Surrogate-model predictions

Fm3̄m LiI (100)/Pm3̄m BaZrO₃ (100) was studied in ML-predicted r2SCAN+rVV10, where its ideal work of separation equals 0.81 J/m2.

P6₃/mmc TaS₂ (0001)/C2/m NbSb₂ (201̄) was studied in ML-predicted r2SCAN+rVV10, where its ideal work of separation equals 0.58 J/m2.

the rock salt-structured HfC (110)/Ag (001) interface was studied in ML-predicted r2SCAN+rVV10 (remark: this method has passed no lab check, and failed one on pairs that react), where its ideal work of separation equals 2.45 J/m2.

F4̄3m BN (111)A/R3̄m TlBiTe₂ (0001) was studied in ML-predicted r2SCAN+rVV10, where its ideal work of separation equals 0.51 J/m2.

Within ML-predicted r2SCAN+rVV10, P4/nmm Bi₂OS₂ (001)/Fm3̄m Li₂O (111) is found to have an ideal work of separation of 0.32 J/m2.

Within ML-predicted r2SCAN+rVV10, Pm3̄m YbPd (110)/R3̄c AlF₃ (101̄4) (remark: this method failed a lab check: work of separation) is found to have an ideal work of separation of 1.48 J/m2.

I4/mmm In (101)/C2/m TaAs₂ (201̄) was studied in ML-predicted r2SCAN+rVV10, where its ideal work of separation equals 1.44 J/m2.

R3̄m RbSmO₂ (101̄4)/P6₃/mmc MnTe (101̄2) was studied in ML-predicted r2SCAN+rVV10, where its ideal work of separation equals 0.61 J/m2.